Learned estimates of DFT results (not calculations)

[ML-r2SCAN meta-GGA] Ca3Ni4Al2 (C2/m): cohesive energy = 3.89 eV/atom
[ML-r2SCAN meta-GGA] Au₈Zn₆B (P4/mmm, #123): cohesive energy = 2.88 eV/atom
[ML-r2SCAN+U+rVV10] LiYVO₄ (Pmc2₁, #26): distance to the next valence band of its spin = 0.001 eV
[ML-r2SCAN meta-GGA] YCdSnSF₇ (P2₁, #4): total infrared intensity = 3394 km/mol
[ML-r2SCAN+U] NiZrO(AsO₄) (Cc, #9): lead of parallel spins over the best other order = -5 meV per magnetic atom
[ML-r2SCAN meta-GGA] ZrTi₃Rh₂ (C2/m, #12): highest plasma frequency = 3.06 eV
[ML-r2SCAN+rVV10] B₁₂H₈MnAs₄S₂ (C2/c, #15): minimum lattice thermal conductivity = 0.90 W/(m K)
[ML-r2SCAN meta-GGA] LiCo₂Rh (P3̄m1, #164): reflectance (550 nm) = 62.3 %
[ML-r2SCAN meta-GGA] Ba3Mo4In7 (Cmmm): density = 7.14 g/cm³
[ML-r2SCAN+rVV10 shifted to the HSE06 gap] K₁₄Sr₈Mg₉Bi₁₆ (C222, #21): estimated onset above band gap = 0.240 eV
[ML-r2SCAN+rVV10] IrSCl (R3m, #160), calculated at 300 K: four phonon percent of heat carrying phonons scattering = 5.30
[ML-r2SCAN meta-GGA] Ca₂Mo₃Ge₄ (P2₁/c, #14): resistivity times mean free path along worst axis = 54 ×10⁻¹⁶ Ω m²